According to ML-r²SCAN+rVV10 with HSE06 band edges, the sodium fluoride (001)/CuZn(110) interface has an n-type Schottky barrier height of 4.11 eV.
According to ML-r²SCAN+rVV10 with HSE06 band edges, the barium oxide (110)/nickel(111) interface has an n-type Schottky barrier height of 0.81 eV.